Rough figures, taken from calculations and perturbed at random

wurtzite ZnO, substitutional Be on the Zn sublattice diffusing with a Zn vacancy, q = -2
functional: approximate r2SCAN
activation energy for migration (in all three dimensions): 1.8 eV

MoS2, N on the S site paired with a S vacancy carrying total charge +1, bulk 2H
functional: approximate r2SCAN
remark: In r2SCAN, at the highest saddle, a mostly empty level lies below the host's valence edge, so the defect may not quite hold this charge there
rate-limiting migration barrier (within the (0 0 1) plane): 3.94 eV

HfSiO4 [I41/amd], aluminum migration by the interstitial mechanism, zircon-type, charge +3
functional: approximate r2SCAN
kinetic barrier to long-range diffusion (along [0 0 1]): 0.89 eV

InGaZnO4 [P2/m], Be interstitial carrying total charge +2, ordered crystalline
functional: approximate r2SCAN
rate-limiting migration barrier (along [0 1 0]): 0.66 eV

C [Fd-3m], Bi on the C site paired with a C vacancy in charge state -1, diamond-cubic
functional: approximate HSE06
remark: r2SCAN's barrier changed by -0.99 eV from the smaller supercell to the larger, so it may not be converged in the cell's size
migration barrier (in all three dimensions): 10.99 eV

SiC, interstitially diffusing Ge in charge state +2, 4H
functional: approximate r2SCAN
migration energy (within the (0 0 1) plane): 1.97 eV

zinc-blende InP, Fe_In + V_In complex [-3], unpaired electrons: 5
functional: approximate r2SCAN
long-range migration barrier (in all three dimensions): 0.85 eV

Al2O3 [R-3c], Ag(i) [+1], corundum
functional: approximate r2SCAN
migration energy (within the (0 0 1) plane): 1.64 eV

Si2N2O [Cmc21], +2 state of Hf on interstitial sites, orthorhombic, unpaired electrons: 2
functional: approximate r2SCAN
rate-limiting migration barrier (along [0 0 1]): 1.21 eV

ZnSe [F-43m], vacancy-mediated Cd diffusion, zinc-blende, on Zn's site, paired with a vacancy of Zn, charge -2
functional: approximate HSE06
migration energy (in all three dimensions): 1.39 eV

GaP [F-43m], Ti migration by the interstitial mechanism, zinc-blende, charge +1, unpaired electrons: 3
functional: approximate HSE06
migration barrier (in all three dimensions): 1.87 eV

zircon, ZrSiO4, -1 state of vacancy-assisted N on O sites (with V_O)
functional: approximate HSE06
remark: At the highest saddle the closed shell isn't the lowest electronic state
energy barrier for diffusion (excluding formation) (in all three dimensions): 4.41 eV

SiGe [F-43m], Ca(i) [+2], ordered zinc-blende
functional: approximate HSE06
activation energy for migration (in all three dimensions): 2.16 eV

Si [Fd-3m], S substituting Si and migrating via a Si vacancy, q = +1, diamond-cubic, unpaired electrons: 1
functional: approximate HSE06
remark: The lowest form's or the saddle's largest moves, in the smaller cell and then in HSE06, add up to over 0.8 Å, so HSE06's value is less sure
migration enthalpy (in all three dimensions): 2.63 eV

Ag [Fm-3m], rhenium migration by the vacancy mechanism, fcc, on Ag's site, paired with a vacancy of Ag
functional: approximate r2SCAN
remark: The lowest form has the vacancy as far from the guest as the definition allows, so they may repel, and be kept together only by the definition
hopping barrier for long-range diffusion (in all three dimensions): 1.18 eV

TiO2 [I41/amd], vacancy-assisted N on O sites (with V_O) in the +1 charge state, anatase
functional: approximate r2SCAN
remark: The lowest form's or the saddle's largest moves, in the smaller cell and then in HSE06, add up to over 0.8 Å, so HSE06's value is less sure
migration barrier (along [0 1 0]): 1.58 eV

Ge [Fd-3m], Pd atom at an interstitial site carrying total charge 0, diamond-cubic
functional: approximate HSE06
kinetic barrier to long-range diffusion (in all three dimensions): 0.08 eV

HfO2 [P21/c], mobile interstitial Br carrying total charge -1, monoclinic
functional: approximate r2SCAN
remark: The r2SCAN search in 240 sites also met a path whose top is at only about 1.2 eV
kinetic barrier to long-range diffusion (within the (1 0 0) plane): 1.24 eV

α-quartz SiO2, S(O) diffusing via V(O), q = +2
functional: approximate r2SCAN
remark: r2SCAN's barrier changed by +0.54 eV from the smaller supercell to the larger, so it may not be converged in the cell's size; The r2SCAN search in 72 sites also met a path whose top is at only about 2.7 eV; The lowest form's or the saddle's largest moves, in the smaller cell and then in HSE06, add up to over 0.8 Å, so HSE06's value is less sure
energy barrier for diffusion (excluding formation) (in all three dimensions): 3.39 eV

TiSi2, Cr(Ti) diffusing via V(Ti), C54
functional: approximate r2SCAN
rate-limiting migration barrier (along [0 1 1]): 3.9 eV

zinc-blende CdTe, Mn(i) in charge state +2, unpaired electrons: 5
functional: approximate r2SCAN
remark: The lowest form's or the saddle's largest moves, in the smaller cell and then in HSE06, add up to over 0.8 Å, so HSE06's value is less sure
hopping barrier for long-range diffusion (in all three dimensions): 0.72 eV

hexagonal La2O3, +4 state of Sn interstitial
functional: approximate r2SCAN
rate-limiting migration barrier (within the (0 0 1) plane): 1.4 eV

CaF2 [Fm-3m], Pt migration by the interstitial mechanism, fluorite-type, charge +2
functional: approximate r2SCAN
migration energy (in all three dimensions): 2.39 eV

HfZrO4 [Pc], migration of interstitial Ti, ordered ferroelectric, charge +2, unpaired electrons: 2
functional: approximate r2SCAN
remark: r2SCAN's barrier changed by +0.37 eV from the smaller supercell to the larger, so it may not be converged in the cell's size; If the spin changes on the way, to 0 unpaired electrons, the barrier in r2SCAN could be as low as 2.49 eV; If the spin changes on the way, to 0 unpaired electrons, the barrier in HSE06 could be as low as 2.69 eV
migration energy (along [1 0 0]): 2.4 eV